Estimates, from a fitted model

For each compound: ML-estimated bandgap [electron volts]; ML-estimated enthalpy of formation ΔH_f [eV/atom]
As2Se5 = 1.80 -0.08
Ca2.5Gd1.5Bi3 = 0.18 -1.01
Y0.9La0.1Cu3Se3 = 0.96 -0.90
Ba2La0.98Pr0.02SbS6 = 2.09 -1.72
Nb5Ca16As19 = 1.17 -1.07
TlNaS2 = 2.09 -0.69
P21/c LiY2RuO6 = 1.47 -2.74
BeAgNdP2 = 0.82 -0.83